Within ML-r2SCAN+U, Y16TaMo15O48 (space group P-1) is found to have a G of 69 GPa.
Within ML-r²SCAN, NbV4Ga19Rh3 (space group Cmmm) is found to have a G of 77 GPa.
orthorhombic ordered Mg2Ga0.5Al0.5 (space group Amm2) was studied in ML-r²SCAN, where its G equals 23.1 GPa.
Within ML-r2SCAN+rVV10, monoclinic AgAuRu2Se5 (space group Cm) is found to have a G of 25.0 GPa.